Output of a DFT surrogate for materials that may not exist (not first-principles results):

Calculations on a La5Fe2B6(0001) slab (R-3m) with an ML model of the study of adsorption in HSE06+D4 (starting from r²SCAN's structures) yield a H* adsorption energy ΔE_ads (hybrid DFT, HSE06+D4) of -0.9 eV.

With ML-r²SCAN, we obtain for a CaAu4Si2(201) slab (Cmmm) a work function Φ of 4.4 eV.

With ML-r²SCAN+rVV10, we obtain for BiTiSe3 (Pnma) an estimated band gap of 0.1 eV.

With ML-r²SCAN, we obtain for the (10-13) surface of Ba8Gd2Ta8O29 (P63/mmc) a specific surface energy of 1.1 J/m^2.

With ML-r²SCAN with HSE06 band edges, we obtain for K on Ba's site in Ba2LaBiO6 (C2/m) (remark: further charges may be stable) a (−1/0) level relative to the valence band maximum of 0.8 eV.

With ML-r²SCAN, we obtain for a pair of Mn_Cu and Cu_Mn antisite defects in MnCuP (P-62m) (charge: 0) a ΔE for site exchange of a nearby atom pair of 0.7 eV.

Calculations on double-layer NaBr(K2O)2 with ML-r²SCAN+rVV10 (remark: this method failed a lab check) yield a work of separation of 0.34 J/m^2.

With ML-r²SCAN+rVV10, we obtain for Y4SiBiSe2 (P2/m) a Drude plasma frequency of 3.6 eV.